Estimates for ideal, clean interfaces

| crystal | functional | separation work [J m-2] |
|---|---|---|
| Ti<sub>5</sub>Si<sub>3</sub>(10-11)/HfB<sub>2</sub>(10-11) interface | ML-r2SCAN+rVV10 | 3.68 |